Estimates, from a fitted model

Columns: ML-estimated energy gap [electron volts]; ML-estimated thermal conductivity [W/(cm K)]
SnCs8Si2S9 = 3.06, 0.00483
MnH4I1.5O8Br0.5 = 2.35, 0.0113
BiAgTeO [#129] = 0.55, 0.0061
Co2CsBr3 = 2.05, 0.0072
RbCuBr3O6 = 2.22, 0.0133
Bi2BaS2.4Te1.6 = 0.63, 0.0061
P4H8BaO7 = 6.30, 0.0156
CuZn2P2 = 1.11, 0.075
Ba2LuS6Ru = 1.05, 0.0090
CrCdSb2O6 = 2.33, 0.0198
Sr1.5Mg1.5N2 = 2.24, 0.0354
RbCeTeS0.97Se0.03 = 2.20, 0.0112
KDyS1.8Se0.2 = 3.54, 0.0253
AgPIn2S2 = 1.51, 0.0142
Ti0.96C0.04O2 = 3.27, 0.055
SnLiPSe3 = 1.55, 0.0079
As0.96Bi0.04 = 0.70, 0.0295
Ag5RbTe3 = 0.61, 0.00193
Ir0.67O0.4S1.6 = 1.40, 0.079
Hf0.1Zr0.9S2 = 1.77, 0.059
KSe5SnTa = 1.24, 0.0083
La2S2Te = 2.42, 0.0189
GdSb4BrO7 = 2.63, 0.0133
AlDy3S6 = 2.92, 0.0158